# Surrogate-model predictions for real and hypothetical materials (not first-principles results)

At the ML-DFT-r2SCAN level, Ti4Cd2SiN2O9 [Cc] shows a bulk modulus of 150 GPa. At the ML-r2SCAN+rVV10 with HSE06 band edges level, a cubic Y₂Ti₂O₇(110)/trigonal SrMg₂As₂(0001) junction shows a valence offset (film less substrate) of -3.61 eV. At the ML-r2SCAN+rVV10 level, Ir(111) on TiC(110) (rock salt structure) (remark: this method failed a lab check) shows a work of separation of 5.30 J/m². At the ML-DFT-r2SCAN level, Y₂Ga₂Ti [P4/mbm] shows a phonon-limited resistivity at 300 K of 105 μΩ cm. According to ML-r2SCAN+rVV10 with HSE06 band edges, a Sn vacancy defect in Rb₆Nb₂Sn₃As₆SeS₂₀ [P1̄] (remark: further charges may be stable) has a transition level above valence band (0/-1) of 0.69 eV. At the ML-r2SCAN+rVV10 level, Co(0001) on CrB-type VB(101) (remark: this method failed a lab check) shows a work of separation of 4.46 J/m². At the ML-DFT-r2SCAN level, crystalline HfZrC₂ deposited on HfSiO₄ (remark: a learned potential made the glass; this method failed a lab check) shows an effective work function of 4.73 eV. At the ML model of a learned potential level, glassy Ga₂₃Ge₆S₇₁ shows a density of 2.72 g/cm³. At the ML-r2SCAN+rVV10 with HSE06 band edges level, ML WS₂/TiSe₂ (remark: this method failed a lab check) shows an electron barrier of 1.60 eV. At the ML-r2SCAN+rVV10 level, AgNdSnSe4 [Imma] (remark: without LO-TO splitting) shows a highest zone-center phonon frequency of 224 cm-1. At the ML-DFT-r2SCAN level, melt-quenched amorphous Ga₆₆Ir₂₈Pt₆ (remark: a learned potential made the glass) shows a density of 10.93 g/cm³. According to ML-r2SCAN+rVV10 with HSE06 band edges, rhombohedral Ti₈C₅(0001) on a hexagonal CuScO₂(112̄0) substrate, fit 2 (remark: this method failed a lab check) has an electron barrier of 1.32 eV. According to ML-HSE06 with spin-orbit coupling, CuZn2GaS4 [I-42m] has an estimated band gap of 2.68 eV. At the ML-DFT-PBEsol level, Ca3Mg4ScAg6Au8 [R3] shows a shear modulus of 25.3 GPa. According to ML-DFT-r2SCAN, amorphous Fe71B22P7 (remark: a learned potential made the glass; the modulus is about 15% above a fully relaxed glass's) has a Young's modulus of 180 GPa. According to ML-DFT-r2SCAN, W₃Bi deposited on HfSiO₄ (remark: a learned potential made the glass) has a unrelaxed work of separation of 0.21 J/m². According to ML-r2SCAN+rVV10, R-3m KErTe2(10-14) on Fm-3m Na2Se(110) (remark: this method failed a lab check) has a work of separation of 0.51 J/m². At the ML-DFT-r2SCAN level, HgAl₂SiSb₄(101) [I4̄2m] shows an ionization energy of 4.91 eV. At the ML-DFT-r2SCAN level, Sc₂InSi₂(121) [Pm] shows a surface energy of 1.00 J/m2. At the ML-r2SCAN with HSE06 band edges level, the Si(001)/ZrIr₃ interface, with interfacial Ge (remark: this method failed a lab check) shows an electron barrier of 0.50 eV. According to ML-DFT-r2SCAN, a single hafnium impurity atom in zirconium [P6₃/mmc] has a heat of solution from its element of 0.12 eV. At the ML-r2SCAN+rVV10 level, GeSi₇As₆ [C2/m] shows a mean linear thermal expansion at 300 K of 6.6 ppm/K. At the ML-DFT-r2SCAN level, crystalline Hf3VC4 on amorphous ZrO2 (remark: a learned potential made the glass; this method failed a lab check) shows an effective work function of 4.17 eV. At the ML-DFT-HSE06 level, ZnInSbSe [R3m] shows an electronic permittivity of 9.2.